- Pd(001)/TiSi(210) interface: ML-r2SCAN+rVV10 (remark: this method failed a lab check) adhesion work (no more than twice the surface energy of the metal) 4.2 J m⁻²
- Sn(100)/WSi-terminated W$_5$Si$_3$(110) interface: ML-r2SCAN+rVV10 (remark: this method failed a lab check) adhesion work (no more than twice the surface energy of the metal) 1.2 J m⁻²
- Sr(111)/Ti-terminated Ti$_2$SC(0001) interface: ML-r2SCAN+rVV10 (remark: this method failed a lab check) adhesion work (no more than twice the surface energy of the metal) 0.9 J m⁻²
- Tl(0001)/ReB$_2$(10$\bar{1}$0) interface: ML-r2SCAN+rVV10 (remark: this method failed a lab check) adhesion work (no more than twice the surface energy of the metal) 0.9 J m⁻²
- Pd(111)/TaN-terminated tungsten carbide-structured TaN(10$\bar{1}$1) interface: ML-r2SCAN+rVV10 (remark: this method failed a lab check) adhesion work (no more than twice the surface energy of the metal) 3.7 J m⁻²
- V(110)/SnO2-terminated BaSnO$_3$(001) interface: ML-r2SCAN+rVV10 (remark: this method failed a lab check) adhesion work (no more than twice the surface energy of the metal) 3.4 J m⁻²
- Sn(100)/GaN(11$\bar{2}$0) interface: ML-r2SCAN+rVV10 (remark: this method failed a lab check) adhesion work (no more than twice the surface energy of the metal) 1.1 J m⁻²
- Sr(111) on Mo-ended Mo2B(001) (CuAl2 structure): ML-r2SCAN+rVV10 (remark: this method failed a lab check) adhesion work (no more than twice the surface energy of the metal) 0.9 J m⁻²
- Zn(0001)/Ni$_2$B(112) interface: ML-r2SCAN+rVV10 (remark: this method failed a lab check) adhesion work (no more than twice the surface energy of the metal) 1.2 J m⁻²
- Sn(100) on VN(110) (rock salt structure): ML-r2SCAN+rVV10 (remark: this method failed a lab check) adhesion work (no more than twice the surface energy of the metal) 1.2 J m⁻²
- Na(110)/Bi$_2$O$_3$(010) interface: ML-r2SCAN+rVV10 (remark: this method failed a lab check) adhesion work (no more than twice the surface energy of the metal) 0.45 J m⁻²
- W(110)/LiF(110) interface: ML-r2SCAN+rVV10 (remark: this method failed a lab check) adhesion work (no more than twice the surface energy of the metal) 0.7 J m⁻²